Surrogate-model predictions for known or invented materials (not first-principles results).

When orthorhombic Pd5Au7 (space group Immm) is calculated with ML-r2SCAN meta-GGA, the bulk modulus is 168 GPa.
When orthorhombic RbPaVO4 (space group Pmma) is calculated with ML-r²SCAN+U (remark: without LO-TO splitting), the highest zone-center phonon is 672 cm-1.
We ran ML-r2SCAN meta-GGA on the (101) surface of Sc2SiAs (space group Cmcm) and found that its surface energy is 0.93 J/m2.
We ran ML-r²SCAN+rVV10 on orthorhombic CuSbTeSe (space group Pnma) and found that its bulk modulus is 43.4 GPa.
We ran ML-r2SCAN meta-GGA on triclinic AgAcCo2F8 (space group P-1) and found that its estimated band gap is 1.54 eV.
When a neutral O vacancy in Fe6GeO8 (space group P3) (O-rich) is calculated with ML-r²SCAN+U, the formation energy is 3.84 eV.
We ran ML-r2SCAN meta-GGA on a tetragonal GaTa3N6(112) slab (space group I41/amd) and found that its ionization potential is 5.59 eV.
We ran ML-r²SCAN+rVV10 with HSE06 band edges on the point defect Tm_Zn in tetragonal AgZn2GaSe4 (space group I-42m) (remark: further charges may be stable; 4f levels left out) and found that its transition level above valence band (+1/0) is 1.82 eV.
When the a-SiO2/a-HfO2 interface with Zr–Nb oxide interlayer (cation ratio 75:25) is calculated with ML-r2SCAN meta-GGA (remark: a learned potential made the glass; this method failed a lab check; the HfO2 is largely crystalline), the threshold shift is -0.087 V.
We ran ML-r2SCAN meta-GGA on tetragonal Na2HgGeSe4 (space group I-4) and found that its static dielectric constant is 11.1.
When the InP0.625As0.375/GaSb heterojunction on a (001) InP substrate is calculated with ML-HSE06+SOC (remark: this method failed a lab check), the electron barrier from the first layer into the second is 0.74 eV.
We ran ML-r²SCAN+rVV10 on 2L Bi (remark: this method failed a lab check) and found that its work of separation is 0.374 J/m².
We ran ML-r2SCAN meta-GGA on orthorhombic MgGa2SnO6 (space group Pna21) (at 300 K) and found that its isotopically pure lattice thermal conductivity is 3.22 W/(m K).
When Ir3Zn (space group C2/m) is calculated with ML-r2SCAN meta-GGA, the estimated band gap is 0.00 eV.
When rhombohedral Mg12TeAs2P3N5 (space group R32) is calculated with ML-r²SCAN+rVV10, the electron effective mass is 0.41 m_e.
We ran ML-DD-RSH-CAM on the point defect N_O in monoclinic NaPbB5O9 (space group P21/c) (remark: further charges may be stable) and found that its transition level above valence band (+1/0) is 1.98 eV.
When an orthorhombic SrZn(CN2)2(121) slab (space group Pbca) (from the bulk band edges) is calculated with ML-r2SCAN meta-GGA, the ionization potential is 5.86 eV.
We ran ML-r²SCAN+rVV10 with HSE06 band edges on an orthorhombic CoAsS (010)/cubic KBr (100) heterostructure, coincidence cell 2 and found that its valence offset (film less substrate) is 1.26 eV.
We ran ML-r2SCAN meta-GGA on tetragonal ordered Hf0.5Zr0.5Ga3 (space group P4/mmm) and found that its bulk modulus is 108 GPa.
We ran ML-r2SCAN meta-GGA on cubic FeSi3 (space group Pm-3m) (remark: without LO-TO splitting) and found that its highest zone-center phonon is 385 cm-1.
When CuIrO2 (space group I41/amd) is calculated with ML-r²SCAN+U, the bulk modulus is 185 GPa.
When orthorhombic MgYGaO4 (space group Cmcm) is calculated with ML-HSE06 hybrid DFT, the estimated band gap is 4.53 eV.
When 1L ZrS2 on a PtTe electrode is calculated with ML-r²SCAN+rVV10, the unrelaxed work of separation is 0.29 J/m².
We ran ML-r2SCAN meta-GGA on monoclinic SrCa14LaIn (space group C2/m) and found that its formation energy is -0.03 eV/atom.
We ran ML-r2SCAN meta-GGA on the point defect V_S[0] in cubic HfOS (space group P213) (S-rich) and found that its formation energy is 4.50 eV.
When 1L MoTe2 on a Ni (110) electrode is calculated with ML-r²SCAN+rVV10, the unrelaxed work of separation is 1.53 J/m².
When triclinic Mn3Fe3Pd4S2O20 (space group P1) is calculated with ML-r²SCAN+U, the formation energy is -1.33 eV/atom.
We ran ML-r²SCAN with HSE06 band edges on Ge (111) covered by Au3In (remark: this method failed a lab check) and found that its electron barrier is 0.71 eV.
When hexagonal HfVGaN (space group P63mc) is calculated with ML-r²SCAN, quasi-harmonic to first order, the mean linear thermal expansion at 300 K by r2SCAN is 8.1 10⁻⁶/K.
When orthorhombic AlInN2 (010) [wurtzite (10-10)] with a fcc Cu (110) overlayer, coincidence cell 2 is calculated with ML-r²SCAN+rVV10 (remark: this method failed a lab check), the work of separation is 2.35 J/m².
We ran ML-r²SCAN+rVV10 on 1L InSe on a Rh (100) electrode and found that its unrelaxed work of separation is 1.89 J/m².
When NaSc4S5 (space group Immm) is calculated with ML-r2SCAN meta-GGA (remark: without LO-TO splitting), the highest zone-center phonon is 344 cm-1.